Estimated by a model fitted to DFT

surrogate r²SCAN+rVV10 run on orthorhombic PtSi(100)/cubic CsF(100) junction (remark: this method failed a lab check: work of separation) finished: interfacial work of separation = 0.63 J/m²
surrogate r²SCAN+rVV10 run on monoclinic HgCdO2(100)/orthorhombic GeS(100) junction finished: interfacial work of separation = 0.65 J/m²
surrogate r²SCAN+rVV10 run on hexagonal YSi2(10-11)/hexagonal Si3N4(10-10) junction (remark: this method failed a lab check: work of separation) finished: interfacial work of separation = 2.17 J/m²
surrogate r²SCAN+rVV10 run on body-centered cubic W(110)/β-BiF3(100) junction (remark: this method failed a lab check: work of separation) finished: interfacial work of separation = 1.51 J/m²
surrogate r²SCAN+rVV10 run on tetragonal MoO2(001)/tetragonal Pt2Si(101) junction finished: interfacial work of separation = 1.59 J/m²
surrogate r²SCAN+rVV10 run on cubic ZnGa2O4(111)/rhombohedral InF3(01-12) junction finished: interfacial work of separation = 1.08 J/m²
surrogate r²SCAN+rVV10 run on hexagonal ScB2(10-11)/hexagonal Ti2AlC(0001) junction finished: interfacial work of separation = 3.74 J/m²
surrogate r²SCAN+rVV10 run on Ag(111) in contact with Si-terminated Mo5Si3(110) (remark: this method has passed no lab check, and failed one on pairs that react) finished: interfacial work of separation = 2.04 J/m²